# Predictions of a model fitted to DFT (not calculations)

Fe₂In₉Ag [P4/mmm, No. 123]
functional: ML-r2SCAN meta-GGA
relative change in magnetic moment per unit volumetric strain, (dM/M)/(dV/V): 0.93

FePdOTe [P4/nmm]
functional: ML-r2SCAN meta-GGA
relative change in magnetic moment per unit volumetric strain, (dM/M)/(dV/V): 0.25

Sr₃Mg₄Ni₂Br₁₈ [P3m1, No. 156]
functional: ML-r²SCAN+U+rVV10
relative change in magnetic moment per unit volumetric strain, (dM/M)/(dV/V): 0.03

ZrNi₂Ge₂ [I4/mmm, No. 139]
functional: ML-r2SCAN meta-GGA
relative change in magnetic moment per unit volumetric strain, (dM/M)/(dV/V): 3.35

Ba5Ru2Ga [I4/mcm]
functional: ML-r2SCAN meta-GGA
relative change in magnetic moment per unit volumetric strain, (dM/M)/(dV/V): 1.76

LaNi₄Pt [Cmmm, No. 65]
functional: ML-r2SCAN meta-GGA
relative change in magnetic moment per unit volumetric strain, (dM/M)/(dV/V): 1.74

Cu5S8 [P-1]
functional: ML-r2SCAN meta-GGA
relative change in magnetic moment per unit volumetric strain, (dM/M)/(dV/V): 1.46

Cr3GaO [Cmcm]
functional: ML-r2SCAN meta-GGA
relative change in magnetic moment per unit volumetric strain, (dM/M)/(dV/V): 0.83

Mn2Pt2O7 [Fd-3m]
functional: ML-r²SCAN+U
relative change in magnetic moment per unit volumetric strain, (dM/M)/(dV/V): 0.50

Gd₂Ni₁₂Zn₇ [P6̄, No. 174]
functional: ML-r2SCAN meta-GGA
relative change in magnetic moment per unit volumetric strain, (dM/M)/(dV/V): 0.18

LaV₄Te₄ [I4/m, No. 87]
functional: ML-r2SCAN meta-GGA
relative change in magnetic moment per unit volumetric strain, (dM/M)/(dV/V): 1.06

ZrTiMn [P4/nmm, No. 129]
functional: ML-r2SCAN meta-GGA
relative change in magnetic moment per unit volumetric strain, (dM/M)/(dV/V): 1.62

Tc₂NiRh [Pmmn, No. 59]
functional: ML-r2SCAN meta-GGA
relative change in magnetic moment per unit volumetric strain, (dM/M)/(dV/V): 7.94

GdK2 [Fd-3m]
functional: ML-r2SCAN meta-GGA
relative change in magnetic moment per unit volumetric strain, (dM/M)/(dV/V): -0.03

Ca₄CuSn₃SO₅ [P4/nmm, No. 129]
functional: ML-r2SCAN meta-GGA
relative change in magnetic moment per unit volumetric strain, (dM/M)/(dV/V): 0.74

CoPdSn2Se6 [Cmmm]
functional: ML-r²SCAN+U
relative change in magnetic moment per unit volumetric strain, (dM/M)/(dV/V): 0.88